Machine-learning estimates, not calculations

Formula  Method  Work per unit area to separate the interface into two free surfaces [J m⁻²]
Ti$_{4}$O$_{5}$ (001) [I4/m]/ThSe (100) [Fm$\bar{3}$m] stack  ML-predicted r2SCAN+rVV10  1.06